Machine-learning estimates, not calculations

Q: What does ML-estimated HSE give for a Na_i-Si_Y pair in C-type Y2O3 (remark: shallow levels aren't counted)?
A: The trap level Et − Ev (−2/−3) is 5.58 eV.